Estimates for ideal, clean interfaces

Within estimated r2SCAN+rVV10, Pm-3m Ba3SnO(100) on R-3m LaCuO2(01-12) (remark: this method failed a lab check: work of separation) is found to have an ideal work of separation (W_sep) of 1.01 J m-2.

Within estimated r2SCAN+rVV10, the YF3(010)–Ca(001) interface (remark: this method failed a lab check: a work of adhesion's change between two substrates) is found to have a separation work of 0.73 J m-2.